Neural-network predictions for materials that may not exist (not simulated directly)

crystal	symmetry	system	theory	ionization potential [eV]
CoV₃O₉ (010)	Cc	from the bulk band edges	ML-HSE06	9.89
Sr6CoRu2O12	C2/m	(11-2) surface, from the bulk band edges	ML-r²SCAN+U	4.49